* monoclinic Sc2GeSe5 [C2/m]: ML-HSE06 predicted energy gap 1.5 eV
* monoclinic NpSnCs2S4 [P2/m]: ML-HSE06 predicted energy gap 1.1 eV
* triclinic InCaCl5 [P-1]: ML-HSE06 predicted energy gap 4.7 eV
* cubic TiAg3NaTe4 [P-43m]: ML-G0W0 with spin-orbit coupling predicted energy gap 2.0 eV
* tetragonal Sn3Zn3Tl2Te12As4 [I-42m]: ML-HSE06 predicted energy gap 0.9 eV
* InAsO4 [P2/c]: ML-HSE06 predicted energy gap 3.2 eV
* orthorhombic HgAgCsSiS4 [I2_12_12_1]: ML-HSEsol predicted energy gap 2.4 eV
* rhombohedral Tl2MgC2O6 [R-3]: ML-HSE06 predicted energy gap 4.4 eV
* KAsS2 [Cc]: ML-DD-r²SCANH with spin-orbit coupling predicted energy gap 3.5 eV
* orthorhombic ZrAuAsS [I2_12_12_1]: ML-HSE06 predicted energy gap 0.3 eV
* SnGe2Sb3 [C2/m]: ML-HSE06 predicted energy gap 0.5 eV
* triclinic RbNdS2O8 [P-1]: ML-HSE06 (remark: 4f levels left out) predicted energy gap 7.6 eV
* orthorhombic CrCaF5 [Immm]: ML-HSE06 predicted energy gap 5.3 eV
* hexagonal Al11C13 [P6_3cm]: ML-HSE06 predicted energy gap 0.2 eV
* monoclinic MnGeS3 [P2_1/c]: ML-HSE06 predicted energy gap 2.8 eV
* orthorhombic Bi2La4AsP [Cmmm]: ML-HSE06 predicted energy gap 0.0 eV
* AtH [Pnma]: ML-HSE06+D3 predicted energy gap 2.9 eV
* monoclinic BiHgCs [P2_1/m]: ML-HSE06 predicted energy gap 0.4 eV
* rhombohedral Zr13B7N12 [R-3]: ML-HSE06 predicted energy gap 0.0 eV
* triclinic BaTeO2F4 [P1]: ML-HSE06 predicted energy gap 4.8 eV
* monoclinic Cd6HfGe7Te9Se7 [Pm]: ML-HSE06 predicted energy gap 1.1 eV
* trigonal UPbLiCl6 [P312]: ML-HSE06 predicted energy gap 3.0 eV
* cubic cesium magnesium ferrocyanide [Fm-3m]: ML-HSE06 predicted energy gap 6.0 eV
* monoclinic TeH12C17O7F2 [C2/m]: ML-HSE06 predicted energy gap 3.5 eV
* orthorhombic TiPTe [Immm]: ML-HSE06 predicted energy gap 0.0 eV
* monoclinic B3AsO6 [C2]: ML-HSE06 predicted energy gap 6.2 eV
* triclinic PbSc2Se4O12 [P1]: ML-HSE06 predicted energy gap 5.1 eV
* triclinic Ge3Te2Cl6 [P-1]: ML-HSE06 predicted energy gap 1.8 eV
* tetragonal MnZn2PN4 [I-42m]: ML-HSE06 predicted energy gap 0.2 eV
* triclinic Pb8Ga2Rb3Cs3 [P-1]: ML-HSE06 predicted energy gap 0.7 eV
* rhombohedral NdCsS2 [R-3m]: ML-GW (G0W0@r²SCAN) (remark: 4f levels left out) predicted energy gap 3.7 eV
* rhombohedral Hg4ZnBeTe6 [R3m]: ML-HSE06 predicted energy gap 0.7 eV